CaAlO5As [C2/c, no. 15]
functional: ML-r²SCAN+rVV10 shifted to the HSE06 gap
birefringence at long wavelengths: 0.064

Cs2TeOF4 [Cmcm, no. 63]
functional: ML-r²SCAN shifted to the HSE06 gap
birefringence at long wavelengths: 0.050

SrSiP2 [C2/c]
functional: ML-r²SCAN shifted to the HSE06 gap
birefringence at long wavelengths: 0.069

C4H9Fe5La2O15 [Cc]
functional: ML-r²SCAN+rVV10 shifted to the HSE06 gap
birefringence at long wavelengths: 0.128

ordered Cs1.5Na0.5CdBr4 [P-3m1, no. 164]
functional: ML-r²SCAN+rVV10 shifted to the HSE06 gap
birefringence at long wavelengths: 0.052

ordered LaIn0.5Al0.5O3 [C2/m, no. 12]
functional: ML-r²SCAN shifted to the HSE06 gap
birefringence at long wavelengths: 0.046

MnZrO4 [C2/m, no. 12]
functional: ML-r²SCAN+rVV10 shifted to the HSE06 gap
birefringence at long wavelengths: 0.176

SmPaCa2O8 [Cmmm, no. 65]
functional: ML-r²SCAN shifted to the HSE06 gap
birefringence at long wavelengths: 0.233

Bi3SeBr7 [Pca21, no. 29]
functional: ML-r²SCAN+rVV10 shifted to the HSE06 gap
birefringence at long wavelengths: 0.102

PaBa2K3O6 [C2/m, no. 12]
functional: ML-r²SCAN+U shifted to the HSE06 gap
birefringence at long wavelengths: 0.058

sodium orthovanadate [I4/mmm, no. 139]
functional: ML-r²SCAN shifted to the HSE06 gap + spin-orbit coupling
birefringence at long wavelengths: 0.077

ZrSbO4 [I41/a, no. 88]
functional: ML-r²SCAN+U shifted to the HSE06 gap
birefringence at long wavelengths: 0.073

TiRb2Te3O12 [R-3m, no. 166]
functional: ML-r²SCAN shifted to the HSE06 gap
birefringence at long wavelengths: 0.057

Cu2GaAlSe2S2 [P21/c]
functional: ML-r²SCAN shifted to the HSE06 gap
birefringence at long wavelengths: 0.041

NaRb2K3H6O6 [Cc, no. 9]
functional: ML-r²SCAN+rVV10 shifted to the HSE06 gap
birefringence at long wavelengths: 0.0123

C9H10Te2S2 [P-1]
functional: ML-r²SCAN+rVV10 shifted to the HSE06 gap
birefringence at long wavelengths: 0.75

BiCa2VO6 [R3]
functional: ML-r²SCAN shifted to the HSE06 gap
birefringence at long wavelengths: 0.083

Sc2Se2S [C2/m, no. 12]
functional: ML-r²SCAN+rVV10 shifted to the HSE06 gap
birefringence at long wavelengths: 0.070

In2PbS4 [Cccm, no. 66]
functional: ML-r²SCAN shifted to the HSE06 gap + spin-orbit coupling
birefringence at long wavelengths: 0.119

Cu2MgF6 [Pnnm]
functional: ML-r²SCAN shifted to the HSE06 gap
birefringence at long wavelengths: 0.073

AgTlMgBr6 [P312]
functional: ML-r²SCAN+rVV10 shifted to the HSE06 gap
birefringence at long wavelengths: 0.064

NpCr2Ag3S6 [C2/m, no. 12]
functional: ML-r²SCAN shifted to the HSE06 gap
birefringence at long wavelengths: 0.155

YBiNF9 [P21]
functional: ML-r²SCAN shifted to the HSE06 gap
birefringence at long wavelengths: 0.056

SnHf3Ca4O12 [P-1, no. 2]
functional: ML-r²SCAN shifted to the HSE06 gap
birefringence at long wavelengths: 0.0160

CaPb2I6 [R-3m, no. 166]
functional: ML-r²SCAN+rVV10 shifted to the HSE06 gap
birefringence at long wavelengths: 0.059

BaPb2RhO8 [P21, no. 4]
functional: ML-r²SCAN shifted to the HSE06 gap
birefringence at long wavelengths: 0.32

K2SBr2F4 [I4/m, no. 87]
functional: ML-r²SCAN+rVV10 shifted to the HSE06 gap
birefringence at long wavelengths: 0.54

MoNi7In7Nb8O46 [Pmmm, no. 47]
functional: ML-r²SCAN+U shifted to the HSE06 gap
birefringence at long wavelengths: 0.29

FeYCa2F10 [C2, no. 5]
functional: ML-r²SCAN shifted to the HSE06 gap
birefringence at long wavelengths: 0.0211

Rb3Si3Te6As8S2 [I-42m, no. 121]
functional: ML-r²SCAN shifted to the HSE06 gap
birefringence at long wavelengths: 0.170

C12H30I4F2 [C2/m, no. 12]
functional: ML-r²SCAN+rVV10 shifted to the HSE06 gap
birefringence at long wavelengths: 0.28

Fe3MnCa4Se8 [Pc, no. 7]
functional: ML-r²SCAN+rVV10 shifted to the HSE06 gap
birefringence at long wavelengths: 0.137